Surrogate-model predictions

Sc2O3, Ta_Sc with a neighbouring V_Sc [-1], bixbyite; ML-estimated HSE06; rate-limiting migration barrier: 3.44 eV